Machine-learning estimates, not calculations

compound	functional	remark	result
SrZn$_2$As$_2$(10$\bar{1}$1) (P$\bar{3}$m1)/AgGaSe$_2$(110) (I$\bar{4}$2d)	ML-estimated r2SCAN+rVV10	-	work of separation per unit area 0.48 J/m2
Tl(0001) on Ti-ended Ti5Si3(10−11) (Mn5Si3 structure)	ML-estimated r2SCAN+rVV10	this method has passed no lab check, and failed one on pairs that react	interface separation energy 1.8 J/m2
Pm-3m PdCu3(100) on Pm-3m CsHgF3(100)	ML-estimated r2SCAN+rVV10	this method failed a lab check: work of separation	work of separation per unit area 2.09 J/m2
LaRh(010) (Cmcm)/Cu$_2$HgSiS$_4$(010) (Pmn2$_1$)	ML-estimated r2SCAN+rVV10	this method failed a lab check: work of separation	work of separation per unit area 1.35 J/m2
Fd-3m C(111) on Pnma LaAsTe(001)	ML-estimated r2SCAN+rVV10	-	work of separation per unit area 2.01 J/m2
Pm-3m ZrRu(110) on Fd-3m ZrMo2(111)	ML-estimated r2SCAN+rVV10	-	work of separation per unit area 4.76 J/m2
Fd-3m YNi2(100) on P4/nmm PaAs2(001)	ML-estimated r2SCAN+rVV10	-	work of separation per unit area 2.39 J/m2
V$_3$Sb(100) (Pm$\bar{3}$n)/ZnAl$_2$S$_4$(100) (Fd$\bar{3}$m)	ML-estimated r2SCAN+rVV10	this method failed a lab check: work of separation	work of separation per unit area 2.69 J/m2
CoSn$_2$(100) (I4/mcm)/Ca$_2$Pt$_3$O$_8$(0001) (R$\bar{3}$m)	ML-estimated r2SCAN+rVV10	this method failed a lab check: work of separation	work of separation per unit area 1.08 J/m2
Pt(100) (Fm$\bar{3}$m)/ScAl$_3$(100) (Pm$\bar{3}$m)	ML-estimated r2SCAN+rVV10	-	work of separation per unit area 6.44 J/m2
ScAlO$_3$(100) (Pnma)/BN(110) (F$\bar{4}$3m)	ML-estimated r2SCAN+rVV10	-	work of separation per unit area 2.06 J/m2
CoAsS(100) (Pca2$_1$)/Al$_2$O$_3$(100) (C2/m)	ML-estimated r2SCAN+rVV10	-	work of separation per unit area 0.48 J/m2